Rough figures, taken from calculations and perturbed at random

[approximate HSE06] monoclinic HfO2, In–La complex (InHf–LaHf) (remark: the host may rearrange around In_Hf–La_Hf(0)): (0/2-) charge transition level above the VBM = 1.2 eV
[approximate HSE06] argutite (GeO2), Ga incorporated on the Ge sublattice (GaGe): (0/-) charge transition level above the VBM = 0.36 eV
[approximate HSE06] zinc blende SiGe, Sb–Sn complex (SbSi–SnGe), compositionally ordered alloy (remark: Sn_Ge(0) can rearrange into a lower defect): association energy (Fermi energy at the valence band edge, isolated defects minus complex) = 0.27 eV
[approximate HSE06] baddeleyite (ZrO2), C–H complex (C_O–H_i) (remark: C_O–H_i(+5) may not be converged; the host may rearrange around C_O(+4)): association energy (C_O•••• + H_i• → (C_O-H_i)•••••, isolated defects minus complex) = -0.16 eV
[approximate HSE06] rhombohedral perovskite AlLaO3, N–N complex (NO–NO) (remark: the host may rearrange around N_O(+2)): association energy (N_O× + N_O•• → (N_O-N_O)••, isolated defects minus complex) = 3.75 eV
[approximate HSE06] diamond cubic Si (space group No. 227), Se–Te complex (SeSi–TeSi): association energy (Fermi energy at mid-gap, isolated defects minus complex) = 1.63 eV
[approximate HSE06] β-Ga2O3 (space group C2/m), Ge on Ga's site next to Ti on Ga's site: association energy (Ge_Ga• + Ti_Ga× → (Ge_Ga-Ti_Ga)•, isolated defects minus complex) = 0.1 eV
[approximate HSE06] HfZrO4 (space group Pc), F on O's site next to La on Hf's site, an ordered alloy (remark: the host may rearrange around F_O–La_Hf(+2); the host may rearrange around La_Hf(+1)): association energy (F_O• + La_Hf• → (F_O-La_Hf)••, isolated defects minus complex) = -0.07 eV
[approximate HSE06] hexagonal GaN, F–H complex (F_N–H_i): association energy (F_N•• + H_i• → (F_N-H_i)•••, isolated defects minus complex) = -0.87 eV
[approximate HSE06] hexagonal La2O3, Ge–N complex (GeLa–NO): (3+/2+) charge transition level above the VBM = 1.48 eV
[approximate HSE06] 2H-WS2 (space group No. 194), N–O complex (NS–OS) (remark: N_S–O_S(0) has its parts in two layers): association energy (neutral pair from neutral constituents, isolated defects minus complex) = 0.53 eV
[approximate HSE06] 4H-SiC, interstitial O atom (O_i): (+/0) charge transition level below the CBM = 2.81 eV
[approximate HSE06] B4 ZnO, In–vacancy complex (InZn–VO): (3+/+) charge transition level below the CBM = 1.9 eV
[approximate HSE06] anatase TiO2 (space group No. 141), N–vacancy complex (NO–VO) (remark: N_O–v_O(+1) is lower with its parts further apart; a level of N_O–v_O may be missing): association energy (neutral pair from neutral constituents, isolated defects minus complex) = 2.11 eV
[approximate HSE06] ZnGaInO4 (space group No. 10), Li–vacancy complex (LiZn–VZn), compositionally ordered alloy (remark: the host may rearrange around Li_Zn–v_Zn(0); the host may rearrange around v_Zn(0)): association energy (neutral pair from neutral constituents, isolated defects minus complex) = 1.17 eV
[approximate r2SCAN] rock salt TiN, Au–vacancy pair moving on the Ti sublattice: 3D migration barrier = 4.34 eV
[approximate HSE06] c-In2O3, Zn–Zr complex (ZnIn–ZrIn): association energy (Zn_In× + Zr_In• → (Zn_In-Zr_In)•, isolated defects minus complex) = 0.39 eV
[approximate r2SCAN] diamond-cubic Ge, diffusion of interstitial Ni, neutral: 3D migration barrier = 0.36 eV
[approximate HSE06] wurtzite BeO, diffusion of interstitial Zn, neutral: energy barrier for migration within the (0 0 1) plane = 1.32 eV
[approximate HSE06] sinoite (Si2N2O), B–vacancy complex (BSi–VN) (remark: B_Si–v_N can rearrange into a lower defect; v_N can rearrange into a lower defect): association energy (B_Si′ + V_N′ → (B_Si-V_N)′′, isolated defects minus complex) = -0.98 eV
[approximate HSE06] α-quartz SiO2, C–C complex (CO–CO) (remark: the host may rearrange around C_O–C_O(+2)): association energy (C_O× + C_O•• → (C_O-C_O)••, isolated defects minus complex) = 4.4 eV
[approximate HSE06] alpha-Al2O3 (space group R-3c), Ge on Al's site next to a vacancy of Al (remark: Ge_Al–v_Al can rearrange into a lower defect): (0/-) charge transition level above the VBM = 1.61 eV
[approximate HSE06] 2H-WSe2 (space group P63/mmc), P on Se's site next to a vacancy of W (remark: P_Se–v_W can rearrange into a lower defect): (-/2-) charge transition level above the VBM = 0.94 eV
[approximate HSE06] hafnon (HfSiO4), Ti–Y complex (TiHf–YHf): association energy (Ti_Hf× + Y_Hf× → (Ti_Hf-Y_Hf)×, isolated defects minus complex) = 0.14 eV